According to ML-r2SCAN and r2SCAN+rVV10, CsSr2GdTeF6 [I4/mmm] has an ionic part of the relative permittivity of 6.5. According to ML-r2SCAN, Mg6Nb5Zn4N15 [C2/c] has an ionic part of the relative permittivity of 19.4. At the ML-r2SCAN and HSE06 level, CdGdCuO3Cl [P4/nmm] shows an ionic part of the relative permittivity of 11.3. According to ML-r2SCAN, Li9V3OsO16 [C2/c] has an ionic part of the relative permittivity of 9.4. At the ML-r2SCAN level, ZnGa12As2Se13 [Cm] shows an ionic part of the relative permittivity of 2.82. According to ML-r2SCAN and HSE06, Cu2ZnSnTe2Se2 [P1] has an ionic part of the relative permittivity of 2.45. According to ML-r2SCAN, La2Ti2O5S2 [I4/mmm] has an ionic part of the relative permittivity of 53. At the ML-r2SCAN level, Y3SbO7 [Cmcm] shows an ionic part of the relative permittivity of 22.3. At the ML-r2SCAN+U and HSE06 level, Mn3B7O13I [F-43c] shows an ionic part of the relative permittivity of 8.2. At the ML-r2SCAN+U and HSE06 level, NbCoAs2O7 [P1] shows an ionic part of the relative permittivity of 9.2. At the ML-r2SCAN level, Ba2Ta2O7 [C2/m] shows an ionic part of the relative permittivity of 5.1. According to ML-r2SCAN+U+rVV10 and HSE06, FeSb2F12 [P-1] has an ionic part of the relative permittivity of 2.47.